In place of calculations or measurements, all entries below give a machine-learned model's estimate of what the named method would yield. Some random noise has been added.

Going by ML-estimated r2SCAN, the interface segregation energy (lowest-energy interface site minus semiconductor bulk site) for substitutional S at the boundary between Ge(110) and a film of Rh (remark: an idealized interface) should be -2.51 eV.
Here the segregation energy for the Zr_i defect at the interface between Mo3Si and Ge(110) (remark: an idealized interface) is given by ML-estimated r2SCAN as -3.05 eV.
The entry for one As atom in place of a host Si atom at the buried interface of V5Si3-covered SiGe(110) (remark: an idealized interface) records the ML-estimated r2SCAN dopant segregation energy as -1.18 eV.
Entry for an interstitial Ti atom at the interface of Si(110) with an overlayer of Ta3Sn (relaxed from COD 4123983) (remark: an idealized interface): ML-estimated r2SCAN solute segregation energy (energy with the dopant at its preferred interface site less that with it in the semiconductor) = -2.75 eV.
The solute segregation energy (energy with the dopant at its preferred interface site less that with it in the semiconductor) for substitutional Sb at the interface between Al2Hf2O7 and Si(100) (remark: an idealized interface; a learned potential made the glass), according to ML-estimated r2SCAN, is -0.4 eV.
Q: What is the ML-estimated r2SCAN best-site segregation energy (interface minus semiconductor interior) for an extra Sc atom between lattice sites at the Ta2C/Si(100) interface (remark: an idealized interface)? A: about -2.6 eV.
The ML-estimated r2SCAN functional places the dopant segregation energy for a single Ni interstitial at the boundary between Si(100) and a film of Sb (arsenic type) (remark: an idealized interface) at -0.3 eV.
The predicted dopant segregation energy for interstitial Au where LaPt5 meets Ge(111) (remark: an idealized interface), using ML-estimated r2SCAN, is -2.31 eV.
